Machine-learning estimates, not calculations

| Compound | Symmetry | System | Theory | Defect-pair binding energy for Al_Si(0) + Re_Si(+2) → Al_Si–Re_Si(+2) [eV] |
|---|---|---|---|---|
| α-quartz SiO2 | P3221 | complex of Al at a Si site and a Re_Si substitution | ML-predicted HSE06 | 1.94 |